| Compound | Symmetry | Functional | Result |
|---|---|---|---|
| Ba$_3$CaCu$_2$O$_6$ | I4$_1$/amd | ML-r2SCAN | hole effective mass m$_h$* 1.05 mₑ |
| Li$_2$La$_3$AlP$_2$H$_8$ | R$\bar{3}$m | ML-r2SCAN | hole effective mass m$_h$* 0.52 mₑ |
| Cd$_3$[BPO$_4$(OH)$_3$]$_2$·6H$_2$O | P$\bar{1}$ | ML-r2SCAN+rVV10 | hole effective mass m$_h$* 13.1 mₑ |
| K$_2$CaMgSb$_2$ | P$\bar{4}$m2 | ML-r2SCAN+rVV10 | hole effective mass m$_h$* 1.77 mₑ |
| Cs$_5$Y$_2$Sc$_3$Te$_{10}$ | C2/c | ML-r2SCAN+rVV10 | hole effective mass m$_h$* 0.59 mₑ |
| BaWN3 | P1 | ML-r2SCAN | hole effective mass m$_h$* 1.84 mₑ |
| Na$_2$Ac$_3$Cu$_3$B$_2$Se$_{11}$ | I$\bar{4}$2m | ML-r2SCAN | hole effective mass m$_h$* 1.59 mₑ |
| NaCaAlSi$_2$O$_7$ | Cmm2 | ML-r2SCAN | hole effective mass m$_h$* 5.8 mₑ |
| CoSb(AsO$_4$)$_2$ | Cm | ML-r2SCAN+U | hole effective mass m$_h$* 8.5 mₑ |
| CsRb$_2$MgF$_5$ | Immm | ML-r2SCAN | hole effective mass m$_h$* 8.7 mₑ |
| ZrIrBi | F-43m | ML-r2SCAN+rVV10 | hole effective mass m$_h$* 0.54 mₑ |
| C$_{12}$H$_{28}$N$_6$NiS$_2$ | P$\bar{1}$ | ML-r2SCAN+rVV10 | hole effective mass m$_h$* 16.8 mₑ |
| Cs$_4$Ta$_3$PH$_4$S$_{12}$ | C2/m | ML-r2SCAN+rVV10 | hole effective mass m$_h$* 7.8 mₑ |
| HgCd3Te4 | P-43m | ML-HSE06 with spin-orbit coupling where it matters, averaged at 300 K, over all directions | direction-averaged hole mass from HSE06 0.51 mₑ |
| Ba4H6O | P63mc | ML-r2SCAN | hole effective mass m$_h$* 2.39 mₑ |
| Lu$_3$NSe$_3$ | Pnma | ML-r2SCAN | hole effective mass m$_h$* 0.75 mₑ |
| C$_{13}$H$_{16}$Ru | P$\bar{1}$ | ML-r2SCAN+rVV10 | hole effective mass m$_h$* 16.9 mₑ |
| CoV$_2$O$_6$ | Pbcn | ML-r2SCAN | hole effective mass m$_h$* 6.1 mₑ |
| GaNb$_3$N$_6$ | P1 | ML-HSE06 with spin-orbit coupling where it matters, averaged at 300 K, over all directions | direction-averaged hole mass from HSE06 1.44 mₑ |
| C$_{16}$H$_{10}$I$_2$O$_2$ | C2/c | ML-r2SCAN+rVV10 | hole effective mass m$_h$* 4.8 mₑ |
| AgCdAlTe3 | I-4 | ML-r2SCAN+rVV10 | hole effective mass m$_h$* 0.64 mₑ |
| C32H26Mn2N4O10 | P-1 | ML-r2SCAN+rVV10 | hole effective mass m$_h$* 23.2 mₑ |
| ScCrF$_5$ | C2/m | ML-r2SCAN+U | hole effective mass m$_h$* 14.1 mₑ |
| Cs$_2$ThCaTe$_4$ | P2/m | ML-r2SCAN+rVV10 | hole effective mass m$_h$* 0.87 mₑ |